Estimates for ideal, clean interfaces

| crystal | functional | remark | work of separation [J/m²] |
|---|---|---|---|
| cubic Ta(100) on a trigonal Ti2O(01-11) substrate | ML-r2SCAN+rVV10 | - | 3.35 |
| orthorhombic YGe(010) on a hexagonal Pt2B(0001) substrate | ML-r2SCAN+rVV10 | - | 3.19 |
| HfC(110)–CoAl(110) interface | ML-r2SCAN+rVV10 | this method has passed no lab check, and failed one on pairs that react | 4.04 |
| cubic ZrRh3(110) on a rhombohedral Ni3S2(10-11) substrate | ML-r2SCAN+rVV10 | - | 2.88 |
| tetragonal HfSiO4(100) on a cubic LiI(110) substrate | ML-r2SCAN+rVV10 | - | 1.08 |
| trigonal Ta2C(01-11) on a monoclinic ZrSe3(001) substrate | ML-r2SCAN+rVV10 | this method failed a lab check: work of separation | 1.67 |
| cubic K2PdCl6(110) on a rhombohedral AgInO2(01-12) substrate | ML-r2SCAN+rVV10 | - | 0.45 |
| cubic Pd(111) on a cubic LaNi2(111) substrate | ML-r2SCAN+rVV10 | - | 3.67 |
| LaInO3(010)–La(001) interface | ML-r2SCAN+rVV10 | this method failed a lab check: a work of adhesion's change between two substrates | 3.94 |
| rhombohedral Ca2PI(0001) on a hexagonal CdS(0001)A substrate | ML-r2SCAN+rVV10 | - | 1.06 |
| Pm-3m NdHg(100) on Cmcm ScGe2(001) | ML-r2SCAN+rVV10 | - | 2.26 |
| Ta2C(0001)–Pb(001) interface | ML-r2SCAN+rVV10 | this method has passed no lab check, and failed one on pairs that react | 2.56 |